# ML estimates

the sodium antimonate/Ca0.5Pb0.5SnO3 heterojunction, pseudomorphic on AgNbO3(001) was studied in an ML model of a dielectric-dependent hybrid+SOC (remark: this method failed a lab check), where its conduction band offset (Ca0.5Pb0.5SnO3 relative to NaSbO3) equals 1.85 eV. Within an ML model of a dielectric-dependent hybrid+SOC, β-Al1.5In0.5O3/β-Al0.5In0.25Ga1.25O3 on β-Al1.5In0.5O3(001) (remark: this method failed a lab check) is found to have a conduction band offset (β-Al0.5In0.25Ga1.25O3 relative to β-Al1.5In0.5O3) of -0.59 eV. Within an ML model of a dielectric-dependent hybrid+SOC, the β-AlGaO3/β-Al0.25In0.25Ga1.5O3 heterojunction, pseudomorphic on β-Al0.25In0.25Ga1.5O3(010) (remark: this method failed a lab check) is found to have a conduction band offset (β-Al0.25In0.25Ga1.5O3 relative to β-AlGaO3) of -1.04 eV. Within an ML model of a dielectric-dependent hybrid+SOC, the lanthanum scandate/lead titanate heterojunction, pseudomorphic on LaScO3(001) (remark: this method failed a lab check) is found to have a conduction band offset (PbTiO3 relative to LaScO3) of -2.75 eV. the Ba0.5Sr0.5Hf0.75Ti0.25O3/potassium niobate heterojunction, pseudomorphic on SrTiO3(001) was studied in an ML model of a dielectric-dependent hybrid+SOC (remark: this method failed a lab check), where its conduction band offset (KNbO3 relative to Ba0.5Sr0.5Hf0.75Ti0.25O3) equals -1.59 eV. the β-Al0.75In0.5Ga0.75O3/β-AlGaO3 heterojunction, pseudomorphic on β-Ga2O3(−201) was studied in an ML model of a dielectric-dependent hybrid+SOC (remark: this method failed a lab check), where its conduction band offset (β-AlGaO3 relative to β-Al0.75In0.5Ga0.75O3) equals 0.63 eV. the barium titanate/YSc0.5In0.5O3 heterojunction, pseudomorphic on Ca0.5Pb0.5SnO3(001) was studied in an ML model of a dielectric-dependent hybrid+SOC (remark: this method failed a lab check), where its conduction band offset (YSc0.5In0.5O3 relative to BaTiO3) equals 2.90 eV. the barium stannate/BaHf0.5Ti0.5O3 heterojunction, pseudomorphic on SrTiO3(001) was studied in an ML model of a dielectric-dependent hybrid+SOC (remark: this method failed a lab check), where its conduction band offset (BaHf0.5Ti0.5O3 relative to BaSnO3) equals 1.14 eV.